Estimates, from a fitted model

ML-estimated bulk modulus K [GPa]:
GeWO4, 189
CaZn7O12, 138
Rb6LaTlCl12, 14.4
As4PH4IO6, 19.0
RbC3 (No. 140), 22.6
SrY2SnO6, 148
GdHg0.92Ge0.08 (No. 221), 61
NaZn2CdBr7, 15.8
Ti2.4Zr0.6N4, 253
Ba0.42Ni4Sb9.33Sn2.67, 78
MoIrPt, 314
Gd2.8Lu0.2Ti, 43.2
Li2Ti3RuO9, 138
InBGa, 83
CuMnS2, 71
Zr0.05SnGe0.95O3, 27.7
Zn3Cr6CoSe13, 73
BaCo3P, 87
RhN, 285
BeF6HoNa, 61
RbSbCl6, 9.6
CuIrF6, 31.8
Ir0.9Cr0.1, 327
Zr0.73Ti0.27, 91